Properties predicted by machine learning

Compound; Symmetry; Functional; Electron effective mass [m_e]
Sr2YSbO6; Fm-3m; ML-r2SCAN; 0.4
C5H3N2S2; Amm2; ML-r2SCAN; 3
K2RbLuF6; Pmc21; ML-r2SCAN; 0.6
In2YI4Cl2; C2/m; ML-r2SCAN+rVV10; 1.1
NaSbLi3; P21/m; ML-HSE06 + SOC; 0.3
PbHfTiSnO6; C2; ML-r2SCAN; 2.7
C3A (Ca3Al2O6); I4/mmm; ML-r2SCAN; 0.7
K6Zn4CoTe5Se3; P212121; ML-r2SCAN; 5
Au2SiO3; Cmc21; ML-r2SCAN; 0.8
CsRb2K2ReO6; P23; ML-r2SCAN; 1.8
Se9H10BrN3O; P-1; ML-r2SCAN+rVV10; 1.6
Tl3UGe2Te6; C2/m; ML-r2SCAN+rVV10; 4
BaLiAlP2; Pc; ML-r2SCAN; 0.4
LiMnO(AsO4); P-1; ML-r2SCAN+U; 2.4
CsCa2TaS5; Immm; ML-r2SCAN; 0.7
Cs2ZnHfS4; Fddd; ML-r2SCAN+rVV10; 1.3
disodium calcium diphosphate (Na2CaP2O7); P-1; ML-r2SCAN; 0.5
KNa3MoO5; C2/m; ML-r2SCAN; 10
Sr3CeTl3SF10; R3m; ML-r2SCAN; 1.3
CaPdSeO6; P312; ML-r2SCAN; 2.7
AgNbF6; R-3; ML-r2SCAN; 14
C14H11NO; Pnma; ML-r2SCAN+rVV10; 5
La2FeVO6; P1; ML-r2SCAN+U; 5
CsY2Ag3Te5; C2/c; ML-r2SCAN+rVV10; 0.6